compound; symmetry; functional; effective mass (holes) [m_e]
ZnMnGa4Se8; P-4; ML-r²SCAN+rVV10; 2.1
FeGaCrO4; Imma; ML-r²SCAN+U; 5
KNaCaSn; F-43m; ML-r2SCAN meta-GGA; 1.3
Rb3Sb4; Fdd2; ML-r²SCAN+rVV10; 1.9